Properties predicted by machine learning for possibly hypothetical materials (not calculations)

Compound	Symmetry	Case	Method	Result
SnSrTeO6	P312, No. 149	-	ML-DFT-r2SCAN	electron mass (in the ab plane) 0.41 m_e
Mg3P2O8	R-3m	-	ML-r²SCAN shifted to the HSE06 gap	onset of direct absorption at 10 per μm 8.92 eV
Zn2Cu2O3	P2/m, No. 10	-	ML-DFT-r2SCAN	distance to the next conduction band of its spin 0.88 eV
K2NaMnCoF9	Fm-3m	-	ML-r²SCAN+U	longitudinal sound speed 5.14 km/s
Ca2ZnSiPbF14	R-3, No. 148	-	ML-r²SCAN + spin-orbit coupling	valence spin splitting 0.00 meV
C10F15Cl2AlO	P-1	-	ML-r²SCAN+rVV10 shifted to the HSE06 gap	refractive index at long wavelengths 1.582
PtMgF6	R-3, No. 148	-	ML-DFT-r2SCAN	minimum lattice thermal conductivity 0.88 W/(m K)
GaRuSm	P4/nmm, No. 129	-	ML-DFT-r2SCAN	interband ε2 (3 eV) 13.5
GaPt6Pd2	P42/mnm, No. 136	-	ML-DFT-r2SCAN	unscreened plasma energy of free electrons 4.81 eV
LaTh3Si14Pd2	Pnma, No. 62	-	ML-DFT-r2SCAN	volume 19.2 Å³/atom
TiLi2S3	P21/m, No. 11	-	ML-r²SCAN+rVV10	cohesive energy with spin-orbit coupling 4.44 eV/atom
Pt2Ru6Cu4Co3Zn8Nb	R3m, No. 160	-	ML-DFT-r2SCAN	daylight through a 10 nm film 17.6 %
MoAc2O6	I41/acd, No. 142	at T = 300 K	ML-DFT-r2SCAN	heat capacity weighted anharmonic linewidth percent of frequency 2.69
MnAgP2O7	C2, No. 5	at T = 300 K	ML-r²SCAN+U	heat capacity weighted anharmonic linewidth percent of frequency 5.66
FeRhCrPt	F-43m, No. 216	-	ML-DFT-r2SCAN	daylight through a 10 nm film 13.5 %
SnIn2Ag2Se6	Cc, No. 9	at T = 300 K	ML-DFT-r2SCAN	lattice thermal diffusivity 0.389 mm²/s